## Ir3Ge2Bi2 (space group C2/m)
ML-r2SCAN+rVV10 results
predicted band gap: 0.00 eV

## SiO<sub>2</sub>/HfO<sub>2</sub> (amorphous, oxide dipole layer with O/Zr = 50/50, O + Zr dose: 10.9×10¹⁴ atoms/cm²)
ML-r2SCAN meta-GGA results
remark: a learned potential made the glass; this method failed a lab check; the HfO2 is largely crystalline
gate threshold voltage shift: -0.145 V

## alpha-PbO2-type ZnF<sub>2</sub>
ML-r2SCAN meta-GGA results
bulk modulus B<sub>0</sub>: 114 GPa

## W (space group Im-3m), dilute Sn solute
ML-r2SCAN meta-GGA results
E<sub>sol</sub> relative to the pure solute element: 1.84 eV

## non-crystalline Hf–Al–O–N (25.4 at.% Hf, 12.5 at.% Al, 47.2 at.% O and 14.9 at.% N)
ML-r2SCAN with HSE06's shift results
remark: a learned potential made the glass; this method failed a lab check
predicted optical band gap (Tauc): 4.02 eV

## GaTaO4 (space group Pbcn), interstitial H
ML-r2SCAN with HSE06 band edges results
remark: further charges may be stable
(1+/0) donor level above the valence band: 4.47 eV

## Ta<sub>8</sub>NbAl<sub>2</sub>Sn (space group C2/c), (201) slab
ML-r2SCAN meta-GGA results
work function Φ: 4.02 eV

## Zn<sub>2</sub>WSnN<sub>4</sub> (space group Pmn2<sub>1</sub>)
ML-r2SCAN meta-GGA results
electronic dielectric permittivity ε<sub>el</sub> (r2SCAN meta-GGA): 7.50

## Rb<sub>4</sub>Ca<sub>3</sub>V<sub>4</sub>PbBr<sub>24</sub> (space group P-1)
ML-r2SCAN+U+rVV10 results
m<sub>h</sub>: 10.9 m_0

## CsCuS<sub>4</sub> (space group P2<sub>1</sub>2<sub>1</sub>2<sub>1</sub>)
ML-r2SCAN+rVV10 results
electron band mass: 1.70 m_0

## MgFe<sub>2</sub>O<sub>4</sub> (space group P-1), at 300 K
ML-r2SCAN+U results
isotopically pure lattice thermal conductivity: 11.1 W/mK

## Ru3Pt on amorphous ZrO2 with 7 O/nm² between them
ML-r2SCAN meta-GGA results
remark: a learned potential made the glass; this method failed a lab check
metal gate effective work function: 5.71 eV

## ML GaSe/Ru(0001) interface
ML-r2SCAN+rVV10 results
unrelaxed work of separation W<sub>sep</sub>: 1.14 J/m²

## ZnGa<sub>2</sub>GeAs<sub>4</sub> (space group I-42m), (102) slab
ML-r2SCAN meta-GGA results
valence band maximum below the vacuum level: 5.15 eV

## KSbO3 (space group R-3), (0001) surface
ML-r2SCAN+rVV10 results
valence band maximum below the vacuum level: 4.14 eV

## YPd7 (space group Fm-3m), (110) surface
ML-r2SCAN meta-GGA results
surface formation energy: 1.64 J/m²